Output of a DFT surrogate for known or invented materials (not first-principles results).

Formula & Space group & System & Functional & Result \\
\hline
Zr6TiZn5 & Cmmm & - & ML-DFT (r2SCAN) & shear modulus G 43.1 GPa \\
Sn7SiO16 & P1 & (110) surface & ML-DFT (r2SCAN) & surface formation energy 1.21 J/m² \\